Surrogate-model predictions

Task: estimate the ML-predicted r²SCAN+rVV10 result for the monoclinic molybdenum dioxide (10-1)/magnesium stannide (111) interface (remark: this method failed a lab check: work of separation).
Answer: work of separation 1.42 J/m²

Q: What does ML-predicted r²SCAN+rVV10 give for the neodymium(0001)/tungsten diselenide (0001) interface (remark: this method failed a lab check: work of separation)?
A: The work of separation is 1.07 J/m².

Q: What does ML-predicted r²SCAN+rVV10 give for the niobium(110)/Sr-terminated cubic perovskite-structured SrVO3(001) interface (remark: this method has passed no lab check, and failed one on pairs that react)?
A: The work of separation is 1.76 J/m².

Task: estimate the ML-predicted r²SCAN+rVV10 result for the HfIr3(111)/tetragonal barium titanate (100) interface (remark: this method failed a lab check: work of separation).
Answer: work of separation 2.08 J/m²

Task: estimate the ML-predicted r²SCAN+rVV10 result for the yttrium diboride (10-10)/tungsten carbide (11-20) interface.
Answer: work of separation 5.16 J/m²

Q: What does ML-predicted r²SCAN+rVV10 give for the tungsten monoboride (001)/potassium triselenide (110) interface (remark: this method failed a lab check: work of separation)?
A: The work of separation is 0.97 J/m².

Q: What does ML-predicted r²SCAN+rVV10 give for the ZrMo2(111)/LiPd(0001) interface?
A: The work of separation is 4.13 J/m².

Q: What does ML-predicted r²SCAN+rVV10 give for P63/mmc Ti2GaN(0001) on Fm-3m Rb2Te(111) (remark: this method failed a lab check: work of separation)?
A: The work of separation is 1 J/m².

Q: What does ML-predicted r²SCAN+rVV10 give for the trititanium aluminide (0001)/molybdenum monocarbide (10-10) interface?
A: The work of separation is 5.56 J/m².

Q: What does ML-predicted r²SCAN+rVV10 give for the silver(III) oxide (010)/tin selenide (100) [Pnma] interface?
A: The work of separation is 2.64 J/m².

Task: estimate the ML-predicted r²SCAN+rVV10 result for the VIr3(100)/indium arsenide (100) interface (remark: this method failed a lab check: work of separation).
Answer: work of separation 3.55 J/m²

Task: estimate the ML-predicted r²SCAN+rVV10 result for the lead(111)/gold(100) interface.
Answer: work of separation 1.92 J/m²

Q: What does ML-predicted r²SCAN+rVV10 give for the SrMg2Sb2(0001)/magnesium antimonide (10-11) interface?
A: The work of separation is 0.94 J/m².

Task: estimate the ML-predicted r²SCAN+rVV10 result for F-43m YPtSb(110) on Pnnm PtO2(100).
Answer: work of separation 3.64 J/m²

Q: What does ML-predicted r²SCAN+rVV10 give for the AlTi4N3(0001)/calcium hydride (011) interface (remark: this method failed a lab check: work of separation)?
A: The work of separation is 2.14 J/m².

Q: What does ML-predicted r²SCAN+rVV10 give for CuZn(110) on TiO2(110) (brookite structure) (remark: this method failed a lab check: a work of adhesion's change between two substrates)?
A: The work of separation is 0.59 J/m².

Task: estimate the ML-predicted r²SCAN+rVV10 result for the rubidium bromide (110)/scandium oxide (110) interface.
Answer: work of separation 0.54 J/m²

Task: estimate the ML-predicted r²SCAN+rVV10 result for Pm-3m MgPd(110) on Immm Sr2PdO3(001) (remark: this method failed a lab check: work of separation).
Answer: work of separation 0.96 J/m²

Q: What does ML-predicted r²SCAN+rVV10 give for the LiPd(10-11)/dititanium oxide (0001) interface?
A: The work of separation is 3.61 J/m².

Q: What does ML-predicted r²SCAN+rVV10 give for I41md NbP(103) on R-3m RbDyO2(10-14) (remark: this method failed a lab check: work of separation)?
A: The work of separation is 1.01 J/m².

Q: What does ML-predicted r²SCAN+rVV10 give for the actinium(111)/Sr4As2O(001) interface (remark: this method failed a lab check: work of separation)?
A: The work of separation is 0.83 J/m².

Q: What does ML-predicted r²SCAN+rVV10 give for Im-3m Fe(110) on Fddd RuAl2(111) (remark: this method failed a lab check: work of separation)?
A: The work of separation is 3.15 J/m².

Q: What does ML-predicted r²SCAN+rVV10 give for the actinium dihydride (110)/rhodium silicide (110) interface?
A: The work of separation is 1.76 J/m².

Q: What does ML-predicted r²SCAN+rVV10 give for the niobium monoxide (100)/rhodium(100) interface?
A: The work of separation is 5.34 J/m².

Q: What does ML-predicted r²SCAN+rVV10 give for the barium oxide (100)/platinum tetrafluoride (100) interface?
A: The work of separation is 1.31 J/m².

Task: estimate the ML-predicted r²SCAN+rVV10 result for the PdCoO2(0001)/hafnium oxide (011) [Pbca] interface (remark: this method failed a lab check: work of separation).
Answer: work of separation 2.3 J/m²

Task: estimate the ML-predicted r²SCAN+rVV10 result for Pm-3n Mo3Si(100) on Pnma BaI2(100) (remark: this method failed a lab check: work of separation).
Answer: work of separation 0.77 J/m²

Q: What does ML-predicted r²SCAN+rVV10 give for the CaAg(010)/NbRh3(100) interface?
A: The work of separation is 2.66 J/m².

Q: What does ML-predicted r²SCAN+rVV10 give for R32 Ni3S2(10-11) on Pnma Ir2Si(001)?
A: The work of separation is 2.04 J/m².

Task: estimate the ML-predicted r²SCAN+rVV10 result for Im-3m Li(110) on Fm-3m Mg2Ge(110) (remark: this method failed a lab check: work of separation).
Answer: work of separation 1.24 J/m²

Task: estimate the ML-predicted r²SCAN+rVV10 result for Fd-3m SrPd2(110) on F-43m CdSe(110) (remark: this method failed a lab check: work of separation).
Answer: work of separation 1.47 J/m²

Task: estimate the ML-predicted r²SCAN+rVV10 result for the lanthanum monotelluride (100)/dihafnium silicide (001) interface.
Answer: work of separation 1.81 J/m²